Estimates, from a fitted model

Table. ML-estimated Young's modulus [GPa].
Ti0.28Zr0.72C, 410
Pt0.58Rh0.42, 280
Ti0.3Nb0.7C (Fm-3m, No. 225), 500
Al4SiTe4, 48
ErTiNi, 80
Ni0.24Cu0.76, 160
Nb0.8Fe0.2, 170
BaNd2TiSi2O10, 160